Output of a DFT surrogate for known or invented materials

Na2KScI6 in Fm-3m by ML-HSE06 → estimated spin-orbit-corrected direct band-gap energy 3.31 eV
C$_{2}$H$_{6}$N$_{8}$O$_{3}$Pb in P2$_{1}$/c by ML-HSE06 → estimated spin-orbit-corrected direct band-gap energy 4.89 eV
Ta$_{4}$OTe$_{9}$I$_{4}$ in C2/c by ML-r2SCAN+rVV10 → estimated spin-orbit-corrected direct band-gap energy 0.68 eV
Ca2TaN3 in Cmcm by ML-HSE06 → estimated spin-orbit-corrected direct band-gap energy 2.00 eV
Rb$_{2}$KTlCl$_{6}$ in P2$_{1}$/c by ML-HSE06 → estimated spin-orbit-corrected direct band-gap energy 3.97 eV
EuThGeBrCl$_{7}$ in P$\bar{4}$2$_{1}$m by ML-HSE06 → estimated spin-orbit-corrected direct band-gap energy 2.81 eV
C$_{28}$H$_{22}$F$_{2}$Ir$_{4}$O$_{8}$Re$_{2}$ in P$\bar{1}$ by ML-r2SCAN+rVV10 → estimated spin-orbit-corrected direct band-gap energy 1.97 eV
Mn$_{2}$TeCl$_{2}$ in P6$_{3}$/mmc by ML-HSE06 → estimated spin-orbit-corrected direct band-gap energy 2.25 eV
Cs$_{2}$Li$_{3}$Nb$_{3}$Cd$_{2}$O$_{12}$ in P2/m by ML-r2SCAN → estimated spin-orbit-corrected direct band-gap energy 3.18 eV
LiLuMo$_{2}$O$_{8}$ in P$\bar{3}$m1 by ML-HSE06 → estimated spin-orbit-corrected direct band-gap energy 5.37 eV
Zn$_{4}$In$_{2}$Te$_{2}$Se$_{7}$ in P$\bar{4}$3m by ML-r2SCAN+rVV10 → estimated spin-orbit-corrected direct band-gap energy 1.03 eV
LiBaUN$_{3}$ in P2$_{1}$/m by ML-r2SCAN → estimated spin-orbit-corrected direct band-gap energy 1.09 eV
KSnAsS$_{4}$ in P2$_{1}$/c by ML-HSE06 → estimated spin-orbit-corrected direct band-gap energy 2.25 eV
Ca$_{3}$WN$_{4}$ in Pmn2$_{1}$ by ML-HSE06 → estimated spin-orbit-corrected direct band-gap energy 3.93 eV
C$_{6}$H$_{6}$S$_{6}$Pu in Pnnm by ML-HSE06 → estimated spin-orbit-corrected direct band-gap energy 1.68 eV
Ca8BH17C8N2O2 in P-1 by ML-HSE06 → estimated spin-orbit-corrected direct band-gap energy 3.54 eV
KTlCeF6 in P312 by ML-r2SCAN → estimated spin-orbit-corrected direct band-gap energy 2.06 eV
TlScSe2 in R-3m by ML-r2SCAN+rVV10 → estimated spin-orbit-corrected direct band-gap energy 1.58 eV
Rb$_{2}$CdFeBr$_{6}$ in R$\bar{3}$ by ML-HSE06 → estimated spin-orbit-corrected direct band-gap energy 2.96 eV
TlSbZnS$_{3}$ in P2$_{1}$/m by ML-r2SCAN+rVV10 → estimated spin-orbit-corrected direct band-gap energy 1.55 eV
Sr2Ag2USe6 in C2/m by ML-HSE06 → estimated spin-orbit-corrected direct band-gap energy 1.01 eV
Na$_{2}$InPrTe$_{4}$ in I$\bar{4}$ by ML-HSE06 (remark: 4f levels left out) → estimated spin-orbit-corrected direct band-gap energy 1.96 eV
B3 silver monobromide by ML-r2SCAN → estimated spin-orbit-corrected direct band-gap energy 1.34 eV
Cs$_{2}$AgLuSb$_{2}$ in Ibam by ML-r2SCAN+rVV10 → estimated spin-orbit-corrected direct band-gap energy 1.27 eV